Estimates for ideal, clean interfaces

When SnO (001) [P4/nmm] grown on K<sub>3</sub>OI (100) [Pm-3m] is calculated with estimated r²SCAN+rVV10, the work of separation is 0.44 J/m².

When YbIn (100) [Pm-3m] grown on Ni<sub>3</sub>S<sub>2</sub> (10-11) [R32] is calculated with estimated r²SCAN+rVV10, the work of separation is 2.24 J/m².

When TiSi<sub>2</sub> (010) [Cmcm] grown on NiAl (110) [Pm-3m] is calculated with estimated r²SCAN+rVV10, the work of separation is 3.05 J/m².

When a film of AgMg (110) on Ta<sub>2</sub>C (01−11) (anti-CdI2 structure) is calculated with estimated r²SCAN+rVV10 (remark: this method has passed no lab check, and failed one on pairs that react), the work of separation is 2.33 J/m².

We ran estimated r²SCAN+rVV10 on SrY<sub>2</sub>O<sub>4</sub> (001) [Pnma] grown on CsN<sub>3</sub> (101) [I4/mcm] and found that its work of separation is 0.77 J/m².

We ran estimated r²SCAN+rVV10 on Mo<sub>2</sub>C (101) [Pbcn] grown on YSi<sub>2</sub> (11-20) [P6/mmm] and found that its work of separation is 3.46 J/m².

When PtSb (10-10) [P6<sub>3</sub>/mmc] grown on Sc<sub>2</sub>C (0001) [P-3m1] is calculated with estimated r²SCAN+rVV10, the work of separation is 2.73 J/m².

We ran estimated r²SCAN+rVV10 on TaTe<sub>4</sub> (100) [P4/mcc] grown on CuInS<sub>2</sub> (110) [I-42d] (remark: this method failed a lab check: work of separation) and found that its work of separation is 0.38 J/m².

We ran estimated r²SCAN+rVV10 on Fm-3m Na2Se(110) on F-43m CdTe(100) and found that its work of separation is 0.54 J/m².

When a film of Pt<sub>3</sub>Sn (111) on LaOBr (001) (matlockite structure) is calculated with estimated r²SCAN+rVV10 (remark: this method failed a lab check: a work of adhesion's change between two substrates), the work of separation is 0.43 J/m².

When Sr<sub>2</sub>NI (10-14) [R-3m] grown on RuAl<sub>2</sub> (001) [Fddd] is calculated with estimated r²SCAN+rVV10, the work of separation is 1 J/m².

When a film of Al (111) on TiAl-terminated Ti<sub>3</sub>AlC (111) (antiperovskite structure) is calculated with estimated r²SCAN+rVV10 (remark: this method has passed no lab check, and failed one on pairs that react), the work of separation is 3.23 J/m².